Task: estimate the ML-r²SCAN result for TlAu(IO3)4 (C2) (at 300 K).
Answer: κ_lat without phonon-isotope scattering 0.74 W/m-K

Task: estimate the ML-r²SCAN result for Y2Cu3Ni14Rh (Amm2).
Answer: estimated energy band gap 0.00 eV

Task: estimate the ML-r²SCAN result for the IrY/a-HfSiO4 interface, interfacial oxygen 2 nm⁻² (remark: a learned potential made the glass).
Answer: rigid work of separation 2.37 J/m²

Task: estimate the ML-r2SCAN+rVV10 result for the 1L WS2/ZrSiTe interface.
Answer: unrelaxed W_sep 0.28 J/m²

Task: estimate the ML-r2SCAN+rVV10 with HSE06 band edges result for a Zr vacancy in Zr2SnGeSe7 (P21) (remark: further charges may be stable).
Answer: (0/1-) charge transition level above the VBM 0.37 eV

Task: estimate the ML-r²SCAN result for TaNbN3 (Pmmn).
Answer: unscreened plasma frequency 3.42 eV

Task: estimate the ML-r²SCAN result for amorphous SiO2/HfO2 with an oxide layer of 50% Ag and 50% W (remark: a learned potential made the glass; this method failed a lab check; the HfO2 is largely crystalline).
Answer: threshold voltage shift ΔV_th -0.679 V

Q: What does ML-r2SCAN with HSE06 band edges give for a C vacancy in MgC2O5 (Cmcm) (in the growth that favours it most) (remark: further charges may be stable)?
A: The E_form (E_F at midgap) is 3.56 eV.

Q: What does ML-r²SCAN give for Rb3Y(PO4)2 (C2/m)?
A: The CBM effective mass is 0.53 m₀.

Q: What does ML-G0W0 with spin-orbit coupling give for SrSmZrMnN4 (P-1) (remark: 4f levels left out)?
A: The estimated energy band gap is 1.13 eV.

Task: estimate the ML-r²SCAN result for Ba4SbP2 (I-42d).
Answer: intraband plasma energy at the r2SCAN level 1.43 eV

Q: What does ML-r2SCAN+rVV10 give for the 1L WSSe (S side down)/Zn(0001) interface?
A: The unrelaxed W_sep is 0.45 J/m².

Task: estimate the ML-r2SCAN with HSE06's shift result for melt-quenched amorphous Nb0.55Al0.29Si0.16O2.13 (remark: a learned potential made the glass; this method failed a lab check).
Answer: estimated optical band gap (Tauc) 4.38 eV

Task: estimate the ML-GGA-PBEsol result for the (11-20) surface of ZrNi3B (P3m1).
Answer: surface energy per unit area 2.47 J/m²

Task: estimate the ML-HSE result for Bi11Nb5O28 (Pm).
Answer: estimated energy band gap 1.78 eV

Q: What does ML-r²SCAN give for Na6Bi2Mg2HgMnO12 (P2) (temperature: 300)?
A: The r2SCAN-BTE orientationally averaged lattice thermal conductivity at 300 K in the isotopically pure limit is 2.60 W/m-K.

Task: estimate the ML-r2SCAN+rVV10 with HSE06 band edges result for the 1L BiOBr/TiC(100) interface (remark: this method failed a lab check).
Answer: barrier height Φ_Bn -0.20 eV

Q: What does ML-r²SCAN give for Mn5Ga2Fe5Ir12 (I-4)?
A: The E_form is -0.31 eV per atom.

Q: What does ML-r²SCAN give for BaSr3LaHf2Cu3 (C2/c)?
A: The unscreened plasma frequency is 1.80 eV.

Q: What does ML-r²SCAN give for a neutral S vacancy in rubidium tetrathiotungstate (Pnma) (S-rich)?
A: The formation energy E_f is 3.14 eV.

Task: estimate the ML-r²SCAN result for Ba3SrZn2Rh4 (P1).
Answer: modulus of elasticity in shear 18.2 GPa

Q: What does ML-GGA-PBEsol give for CaThGe2 (Pbam)?
A: The resistivity ρ at 300 K is 99 μΩ cm.

Q: What does ML-r2SCAN with HSE06 band edges give for a P-on-Cd antisite in Mg2CdP2 (P3m1) (in the growth that favours it most) (remark: further charges may be stable)?
A: The E_form (E_F at midgap) is 1.94 eV.

Task: estimate the ML model of the study of adsorption in HSE06 (starting from r2SCAN's structures) result for the (01-1) surface of C18H20O4 (P-1).
Answer: ΔE_ads(NH3) at the HSE06 level -0.57 eV